# Surrogate-model predictions for known or invented materials (not calculations)

Co9NiY2 (R3m) | ML-DFT (r2SCAN) | bulk modulus of elasticity: 146 GPa
Zr2Pt2Ga (Pc) | ML-DFT (r2SCAN) | total solar absorptance of an opaque surface: 44.4 %